Estimates, from a fitted model

For each compound: ML-estimated bandgap [electronvolts]; ML-estimated Debye temperature Θ_D [kelvins]; ML-estimated formation enthalpy per atom [eV/atom]; ML-estimated melting temperature [K]; ML-estimated room-temperature thermal conductivity [W/(m K)]
La4Pt3O12, 1.7 354 -2.4 1976 3.78
Sr2SnSe4, 1.9 196 -1.5 1337 0.94
K3InO, 1.0 218 -0.9 916 0.93
YMg2H7Ru (P63/mmc), 2.4 515 -0.47 1212 2.80
Sn0.22TePb0.78, 0.10 176 -0.35 1137 1.72
CdSe0.74S0.26, 1.9 189 -0.74 1505 4.57
CeAlTlOF5, 3.5 292 -3.6 1290 1.51
Na0.98K0.02B3P2S10, 3.4 260 -0.56 736 2.08
H5SeN, 4.2 266 -0.29 445 1.91
Bi0.3Y0.7PO4, 4.7 435 -2.9 1540 2.30
Ba0.3Cd0.7Y2Te4, 1.2 182 -1.4 1518 0.90
Mg4P2I3, 2.7 239 -1.1 1209 1.71
Ba0.03OZn0.97, 3.2 412 -1.8 2043 16.8
Au0.01Fe0.99Br2, 4.1 165 -0.8 878 2.16
Zn3Sn0.04Sb1.96, 0.60 208 -0.12 889 1.82
CsRhO2, 1.7 215 -1.2 1392 3.97
Sr2Ga2S3O2 (P21/c), 3.8 300 -2.1 1457 1.84
Sr2YCrO6 (P-1), 1.1 451 -3.0 2129 2.60
FOsS, 1.3 293 -0.9 1323 12.1
K2SnCl4, 3.9 184 -1.8 648 0.69
KCa1.4Sr0.6Nb3O10, 3.5 452 -3.0 1739 1.78
Rb2ZnSi3Se8, 3.0 182 -0.9 949 0.75
Si0.026Ge0.966Sn0.0076Sb0.0004, 0.70 359 -0.01 957 11.5
Rb2Ga2SiS6, 3.6 226 -1.2 1057 1.02